Crystal; Functional; Remark; Effective metal work function [eV]
Ru₃Pd/amorphous Al₂O₃ gate stack; ML-r2SCAN meta-GGA; "a learned potential made the glass; this method failed a lab check"; 4.62